Output of a DFT surrogate (not calculations):

Within ML-r2SCAN meta-GGA, cubic Nb-Ta-Pt compound NbTa4Pt (#216) is found to have a density of 16 g/cm³. Within ML-r2SCAN meta-GGA, CuKSiS4 (I-4) is found to have a highest polar longitudinal frequency of 575 cm-1. Within ML-r2SCAN meta-GGA, orthorhombic Br1 Cd1 S2 Sb1 (#62) (T = 300 K) is found to have a frequency below which heat is carried (50%) of 32 cm-1. Within ML-r2SCAN meta-GGA, tetragonal Ho-Pd-Al compound HoPd4Al8 (#139) is found to have an elastic constant (C33) of 263 GPa.